Surrogate-model predictions

Calculations on a hexagonal aluminum diboride (10-12)/cubic holmium monotelluride (100) junction with ML-estimated r²SCAN+rVV10 yield a work of separation W_sep of 1.72 J m-2. With ML-estimated r²SCAN+rVV10, we obtain for I4/mmm Mn2Au(103) on Fm-3m Pt(110) a work of separation W_sep of 4.18 J m-2. Calculations on a cubic magnesium scandium sulfide (100)/cubic potassium fluoride (100) junction with ML-estimated r²SCAN+rVV10 yield a work of separation W_sep of 0.36 J m-2. With ML-estimated r²SCAN+rVV10, we obtain for Cr(110) on PtSi(011) (MnP structure) (remark: this method has passed no lab check, and failed one on pairs that react) a work of separation W_sep of 3.21 J m-2.